Surrogate-model predictions

- film of cubic BAs(111)B on cubic BaTe(100): estimated r2SCAN+rVV10 work of interfacial separation 0.56 J/m2